Compound & Symmetry & Functional & Reflectance (dip in reflectance) [%] \\
\hline
Ta8Ga3Si3Mo18Os2 & P-3m1 & ML-DFT-r2SCAN & 54.0 \\
Nb3PdIr2Al3 & P-62m & ML-DFT-r2SCAN & 52.0 \\